Surrogate-model predictions

With estimated r2SCAN, we obtain for As_O with a neighbouring V_O carrying total charge -1 in β-Ga2O3 a migration enthalpy of 3.6 eV.

Calculations on vacancy-mediated Co_Si (V_Si partner) in the -1 charge state in Si (Fd-3m) (diamond-cubic) with ML-predicted r2SCAN yield a long-range migration barrier of 1.35 eV.

With estimated r2SCAN, we obtain for interstitially diffusing Pd [+1] in CaF2 (fluorite-type) a long-range migration barrier of 1.62 eV.

With ML-estimated r2SCAN, we obtain for the Cl interstitial in the +3 charge state in zinc-blende ZnS a migration barrier of 1.27 eV.

With estimated r2SCAN, we obtain for vacancy-mediated Cr_Ta (V_Ta partner) in TaC (Fm-3m) (rock-salt) a hopping barrier for long-range diffusion of 4.87 eV.

With ML-estimated r2SCAN, we obtain for vacancy-mediated Se_Ru (V_Ru partner) in Ru (P63/mmc) (hcp) an energy barrier for diffusion (excluding formation) of 2.06 eV.

Calculations on vacancy-mediated Ca_Ga (V_Ga partner), q = +2 in GaSb (F-43m) (zinc-blende) with ML-predicted r2SCAN yield an activation energy for migration of 1.81 eV.

With ML-estimated HSE06, we obtain for the interstitial Br atom in charge state +3 in BeO (wurtzite) an energy barrier for diffusion (excluding formation) of 2.73 eV.

Calculations on the Si_O–V_O complex carrying total charge 0 in TiO2 (I41/amd) (anatase) with ML-estimated r2SCAN yield an energy barrier for diffusion (excluding formation) of 2.3 eV.

With ML-estimated r2SCAN, we obtain for interstitial Ru atoms, q = 0 in WSe2 (P63/mmc) (bulk 2H) a migration enthalpy of 1.46 eV.

Calculations on Ta interstitial with charge +3 in zinc-blende ZnSe with ML-predicted r2SCAN yield a long-range migration barrier of 1.29 eV.

Calculations on the -1 state of Ga interstitial in WS2 (P63/mmc) (bulk 2H) with ML-predicted r2SCAN yield an activation energy for migration of 1.24 eV.

With ML-estimated HSE06, we obtain for mobile interstitial Cl with charge +3 in Y2O3 (bixbyite) a rate-limiting migration barrier of 2.06 eV.

With estimated r2SCAN, we obtain for Zr atom at an interstitial site, q = 0 in Si3N4 (β-phase) a long-range migration barrier of 0.64 eV.

With ML-estimated r2SCAN, we obtain for the 0 state of diffusing Pt interstitials in GaP (zinc-blende) a hopping barrier for long-range diffusion of 0.69 eV.

With surrogate r2SCAN, we obtain for interstitial S atoms carrying total charge +2 in YOF (rhombohedral) a migration barrier of 1.43 eV.

Calculations on migration of interstitial N in SiC (F-43m) (3C, charge -1) with surrogate r2SCAN yield an activation energy for migration of 2.34 eV.

Calculations on Cl_P bound to a nearest-neighbour P vacancy, q = +1 in InP (zinc-blende) with ML-estimated r2SCAN yield an energy barrier for diffusion (excluding formation) of 2.16 eV.

Calculations on Ta migration by the interstitial mechanism in YF3 (Pnma) (orthorhombic, charge +5) with surrogate HSE06 yield a migration barrier of 2.52 eV.

With ML-r2SCAN, we obtain for Se_int^-2 in AlN (wurtzite) a rate-limiting migration barrier of 1.31 eV.

Calculations on N atom at an interstitial site carrying total charge -1 in Al2O3 (R-3c) (corundum) with estimated r2SCAN yield a migration barrier of 1.76 eV.

With ML-predicted r2SCAN, we obtain for I on the Ti site paired with a Ti vacancy in C54 TiSi2 a rate-limiting migration barrier of 4.16 eV.

With ML-estimated HSE06, we obtain for the Br_O-V_O pair in the -1 charge state in MgO (Fm-3m) (rock-salt) a long-range migration barrier of 5 eV.

With ML-HSE06, we obtain for migration of interstitial molybdenum in GeO2 (P3121) (α-quartz, charge 0) a kinetic barrier to long-range diffusion of 1.5 eV.